These calculated values have been blurred a little, so none is exact

baddeleyite-type HfO2, nearest-neighbour configuration of the Li interstitial and one Ti atom in place of a host Hf atom by approximate HSE06 => binding energy (attraction positive) for Ti_Hf(-2) + Li_i(+1) → Ti_Hf–Li_i(-1) 1.24 eV